Learned estimates of DFT results for possibly hypothetical materials (not simulated directly).

| Crystal | Space group | Case | Theory | Coherence contribution to lattice thermal conductivity in percent |
|---|---|---|---|---|
| BaNa₄Ca₂Np₃Ge₂Te₁₂ | P2/m | at T = 300 K | ML-r²SCAN+rVV10 | 15.9 |